{"compound": "trigonal Al4LaLiSi4 (0001)", "space_group": "P-3m1", "method": "ML-RPBE", "adsorption energy of O by RPBE [eV]": -0.43}
{"compound": "cubic PtBSb (1 0 0)", "space_group": "P2_13", "method": "ML-RPBE", "adsorption energy of H by RPBE [eV]": -0.19}
{"compound": "rhombohedral Pd4Lu3 (3-2-12)", "space_group": "R-3", "method": "ML-RPBE", "adsorption energy of H by RPBE [eV]": -0.38}
{"compound": "tetragonal BeMg4S5 (1 0 0)", "space_group": "I-4m2", "method": "ML-RPBE", "adsorption energy of S by RPBE [eV]": 0.61}
{"compound": "PdSi3", "space_group": "Cmcm", "system": "(112) surface", "method": "ML-RPBE", "adsorption energy of OH by RPBE [eV]": -0.94}
{"compound": "trigonal Bi3Sn6Li10Na5 (10-11)", "space_group": "P-3m1", "method": "an ML model of the study of adsorption in HSE06 (starting from r2SCAN+rVV10's structures)", "adsorption energy of COOH by HSE06 [eV]": -1.09}
{"compound": "tetragonal Ag2TbSi2 (1 0 0)", "space_group": "I4/mmm", "method": "ML-DFT-r2SCAN", "adsorption energy of H by r2SCAN [eV]": -0.50}
{"compound": "LiAs7", "space_group": "Fm-3m", "system": "(331) surface", "method": "ML-RPBE", "adsorption energy of H by RPBE [eV]": 0.16}
{"compound": "monoclinic tantalum pentoxide (1 1 0)", "space_group": "C2/c", "method": "an ML model of the study of adsorption in HSE06+D4 (starting from r2SCAN's structures)", "adsorption energy of H2O by HSE06+D4 [eV]": -1.01}
{"compound": "orthorhombic Tl2PrMg (0 0 1)", "space_group": "Amm2", "method": "an ML model of the study of adsorption in HSE06+D4 (starting from r2SCAN's structures)", "adsorption energy of CO by HSE06+D4 [eV]": -1.21}
{"compound": "hexagonal WTlTi2 (10-10)", "space_group": "P6_3/mmc", "method": "an ML model of the study of adsorption in HSE06+D4 (starting from r2SCAN's structures)", "adsorption energy of H by HSE06+D4 [eV]": -1.23}
{"compound": "orthorhombic Si5Se2S8 (1 1 2)", "space_group": "Ibam", "method": "an ML model of the study of adsorption in HSE06+D4 (starting from r2SCAN+rVV10's structures)", "adsorption energy of O by HSE06+D4 [eV]": 1.63}